Surrogate-model predictions for real and hypothetical materials (not simulated directly).

V2Co2Au (P4/mbm); ML-r2SCAN; optical dielectric constant (imaginary part, 633 nm) 36
Ag4AuRu3(SO4)8 (C2/m); ML-r2SCAN; optical dielectric constant (imaginary part, 633 nm) 1
Ba2Rh2Sb (C2/c); ML-r2SCAN; optical dielectric constant (imaginary part, 633 nm) 18
CuRh3Sc4 (#123); ML-r2SCAN; optical dielectric constant (imaginary part, 633 nm) 10
C3NV4 (#146); ML-r2SCAN; optical dielectric constant (imaginary part, 633 nm) 22
Dy3InNp5Ru4Zn11 (#123); ML-r2SCAN; optical dielectric constant (imaginary part, 633 nm) 23
CoInO6Rh (#149); ML-r2SCAN+U; optical dielectric constant (imaginary part, 633 nm) 4
GePZn (#12); ML-r2SCAN; optical dielectric constant (imaginary part, 633 nm) 5
GaGePt2 (#14); ML-r2SCAN; optical dielectric constant (imaginary part, 633 nm) 21
Ca2HoReO6 (Fm-3m); ML-r2SCAN; optical dielectric constant (imaginary part, 633 nm) 0
AlPd2Y (#225); ML-r2SCAN; optical dielectric constant (imaginary part, 633 nm) 6
Rb4NaMg3F12 (Im-3m); ML-r2SCAN; optical dielectric constant (imaginary part, 633 nm) 0